# Learned estimates of DFT results for real and hypothetical materials (not simulated directly)

triclinic F4 H3 N1 Si1 [P1̄, no. 2] | ML-r2SCAN + SOC | valence spin splitting coefficient α: 0.0000 eV Å
monoclinic K1 Te3 Ti1 Tl1 [C2/m, no. 12] | ML-r2SCAN + SOC | valence spin splitting coefficient α: 0.0000 eV Å
EuZnH4 [Pnma] | ML-r2SCAN + SOC | valence spin splitting coefficient α: 0.0000 eV Å
NaBi14Mo2O28 [P-1] | ML-r2SCAN + SOC | valence spin splitting coefficient α: 0.0000 eV Å
Rb2LiCaBr5 [Cmc21] | ML-r2SCAN + SOC | valence spin splitting coefficient α: 0.0989 eV Å
tetragonal O1 Pt1 S1 [I4/m, no. 87] | ML-r2SCAN + SOC | valence spin splitting coefficient α: 0.0000 eV Å
monoclinic Fr6 Hg1 S9 V2 [P2₁/c, no. 14] | ML-r2SCAN + SOC | valence spin splitting coefficient α: 0.0000 eV Å
trigonal aluminum potassium sulfate (KAl(SO₄)₂) [P3̄m1, no. 164] | ML-r2SCAN + SOC | valence spin splitting coefficient α: 0.0000 eV Å
monoclinic potassium hexachlorotantalate(V) (KTaCl₆) [C2/c, no. 15] | ML-r2SCAN + SOC | valence spin splitting coefficient α: 0.0000 eV Å
monoclinic Ba3 In2 N6 U1 [C2/m, no. 12] | ML-r2SCAN + SOC | valence spin splitting coefficient α: 0.0000 eV Å
triclinic B24 H24 O2 P2 [P1̄, no. 2] | ML-r2SCAN + SOC | valence spin splitting coefficient α: 0.0000 eV Å
hexagonal Ca1 Fe3 Te4 [P6₃mc, no. 186] | ML-r2SCAN + SOC | valence spin splitting coefficient α: 0.1856 eV Å
monoclinic HgF₂·H₂O [P2₁/c, no. 14] | ML-r2SCAN + SOC | valence spin splitting coefficient α: 0.0000 eV Å
monoclinic B1 Mg1 Na1 O3 [C2/c, no. 15] | ML-r2SCAN + SOC | valence spin splitting coefficient α: 0.0000 eV Å
C13H6FeO5 [P-1] | ML-r2SCAN + SOC | valence spin splitting coefficient α: 0.0000 eV Å
As10H10Li2O8S2 [P21/c] | ML-r2SCAN + SOC | valence spin splitting coefficient α: 0.0000 eV Å
tetragonal Ga1 Na1 Se2 [I4̄2d, no. 122] | ML-r2SCAN + SOC | valence spin splitting coefficient α: 0.1921 eV Å
cubic Cs2 H6 In1 K1 [Fm3̄m, no. 225] | ML-r2SCAN + SOC | valence spin splitting coefficient α: 0.0000 eV Å
triclinic H7 N11 O3 Re1 [P1̄, no. 2] | ML-r2SCAN + SOC | valence spin splitting coefficient α: 0.0000 eV Å
monoclinic C₃H₇ClTeN [P2₁/c, no. 14] | ML-r2SCAN + SOC | valence spin splitting coefficient α: 0.0000 eV Å
monoclinic F6 K1 Li1 Th1 [C2/m, no. 12] | ML-r2SCAN + SOC | valence spin splitting coefficient α: 0.0000 eV Å
orthorhombic Ag2 Ge1 Mg3 S18 Y8 [Pmmm, no. 47] | ML-r2SCAN + SOC | valence spin splitting coefficient α: 0.0000 eV Å
orthorhombic Ba1 N4 Ti2 Zn1 [Ama2, no. 40] | ML-r2SCAN + SOC | valence spin splitting coefficient α: 0.1057 eV Å
Pb2Ca5B4S13 [C2/c] | ML-r2SCAN + SOC | valence spin splitting coefficient α: 0.0000 eV Å
orthorhombic Ag2 Cs1 Nb1 S1 Te3 [Pna2₁, no. 33] | ML-r2SCAN + SOC | valence spin splitting coefficient α: 0.2504 eV Å
rhombohedral Hf6 N6 O6 W1 [R3̄, no. 148] | ML-r2SCAN + SOC | valence spin splitting coefficient α: 0.0000 eV Å
monoclinic Bi1 Cs2 La1 S4 [P2/m, no. 10] | ML-r2SCAN + SOC | valence spin splitting coefficient α: 0.0000 eV Å
K5AuAs2 [P63/mmc] | ML-r2SCAN + SOC | valence spin splitting coefficient α: 0.0000 eV Å
CsBiS2O8 [P-1] | ML-r2SCAN + SOC | valence spin splitting coefficient α: 0.0000 eV Å
tetragonal Cl6 Cu1 H1 Rb2 [I4/mmm, no. 139] | ML-r2SCAN + SOC | valence spin splitting coefficient α: 0.0000 eV Å
SrGa2PdSe3O2 [P21/m] | ML-r2SCAN + SOC | valence spin splitting coefficient α: 0.0000 eV Å
rhombohedral Tl(NO₃)₃·3H₂O [R3̄, no. 148] | ML-r2SCAN + SOC | valence spin splitting coefficient α: 0.0000 eV Å